crystal & symmetry & method & electron effective mass [m₀] \\
\hline
CaZnAu$_2$F$_{10}$ (calcium zinc gold fluoride) & No. 8 & ML-DFT (r2SCAN) & 3.3 \\